At the ML-r2SCAN level, ordered Sr0.25Ca0.75Te (R3, rhombohedral) shows a κ_L (avg., isotopically pure, 300 K, r2SCAN-BTE) of 2.8 W m-1 K-1.
According to ML-r2SCAN with HSE06's shift, amorphous Y36P32Cr32 oxide (remark: a learned potential made the glass; this method failed a lab check) has an estimated Tauc-plot optical bandgap of 4.0 eV.
According to ML-RPBE, the (111) surface plane of AuCo2Cu (P4/mmm, tetragonal) has an E_ads(C) from RPBE of 2.6 eV.
According to ML-r2SCAN, ordered In0.5Ga12.5C2 (R-3m, rhombohedral) has a shear modulus of elasticity of 40 GPa.